Sc2PtIr (Amm2, #38) | ML-r2SCAN meta-GGA | mean ε2 over 800–2500 nm (interband only, no Drude term) 31.0
RuAg3Ga4 (Pmmm, #47) | ML-r2SCAN meta-GGA | mean ε2 over 800–2500 nm (interband only, no Drude term) 36.1
BaIr4In (F-43m, #216) | ML-r2SCAN meta-GGA | mean ε2 over 800–2500 nm (interband only, no Drude term) 54.0
Ir2Pt3S4O4 (C2, #5) | ML-r2SCAN meta-GGA | mean ε2 over 800–2500 nm (interband only, no Drude term) 12.1
Sr2MgIn4Ge3 (P-4m2) | ML-r2SCAN meta-GGA | mean ε2 over 800–2500 nm (interband only, no Drude term) 32.2
GeSb4Se4 (Pmmm, #47) | ML-r2SCAN meta-GGA | mean ε2 over 800–2500 nm (interband only, no Drude term) 31.6
Sc7Zn2 (P-31m, #162) | ML-r2SCAN meta-GGA | mean ε2 over 800–2500 nm (interband only, no Drude term) 37.1
Dy5Hf3N8 (R-3m, #166) | ML-r2SCAN meta-GGA | mean ε2 over 800–2500 nm (interband only, no Drude term) 0.1
Ca9La2Mn3Si16P3 (P3m1, #156) | ML-r2SCAN meta-GGA | mean ε2 over 800–2500 nm (interband only, no Drude term) 14.9
LaIn2Pt3 (P6/mmm, #191) | ML-r2SCAN meta-GGA | mean ε2 over 800–2500 nm (interband only, no Drude term) 27.0
As8Te9 (R-3m, #166) | ML-r²SCAN+rVV10 | mean ε2 over 800–2500 nm (interband only, no Drude term) 63.1
Zr2PTe (R3m) | ML-r2SCAN meta-GGA | mean ε2 over 800–2500 nm (interband only, no Drude term) 17.7
CaIrAgGe5 (Imm2) | ML-r2SCAN meta-GGA | mean ε2 over 800–2500 nm (interband only, no Drude term) 37.6
Fe12SiGe3Rh16 (I-43m, #217) | ML-r2SCAN meta-GGA | mean ε2 over 800–2500 nm (interband only, no Drude term) 24.1
SrIn2Ag3 (R-3m, #166) | ML-r2SCAN meta-GGA | mean ε2 over 800–2500 nm (interband only, no Drude term) 39.0
Zr2TiMnFeCu2Mo (C2) | ML-r2SCAN meta-GGA | mean ε2 over 800–2500 nm (interband only, no Drude term) 48.5
AcCd2Ga2 (I4/mmm) | ML-r2SCAN meta-GGA | mean ε2 over 800–2500 nm (interband only, no Drude term) 27.0
SrNiIr2Ga4 (R-3m, #166) | ML-r2SCAN meta-GGA | mean ε2 over 800–2500 nm (interband only, no Drude term) 31.3
Hf4ScZn (P4/mmm) | ML-r2SCAN meta-GGA | mean ε2 over 800–2500 nm (interband only, no Drude term) 34.5
Al4ZnSn (Cmcm, #63) | ML-r2SCAN meta-GGA | mean ε2 over 800–2500 nm (interband only, no Drude term) 97.9
Sc3V3Ge3Pt (C2/m, #12) | ML-r2SCAN meta-GGA | mean ε2 over 800–2500 nm (interband only, no Drude term) 32.0
Sr2PdGe2 (P4/mbm, #127) | ML-r2SCAN meta-GGA | mean ε2 over 800–2500 nm (interband only, no Drude term) 15.2
Sc2Ir (P-62m, #189) | ML-r2SCAN meta-GGA | mean ε2 over 800–2500 nm (interband only, no Drude term) 32.2
LaNi2In7 (P2/c, #13) | ML-r2SCAN meta-GGA | mean ε2 over 800–2500 nm (interband only, no Drude term) 50.5